Rough figures, taken from calculations and perturbed at random

Calculations on N on O's site in alpha-Al2O3 in R-3c with approximate HSE06 yield a (3+/2+) level relative to the valence band maximum of 0.86 eV.
Calculations on N on O's site next to a vacancy of Ga in InGaZnO4 in P2/m (an ordered alloy) with approximate HSE06 (remark: the host may rearrange around N_O–v_Ga(+2); the host may rearrange around N_O–v_Ga(+1)) yield a (2+/+) level relative to the valence band maximum of 1.95 eV.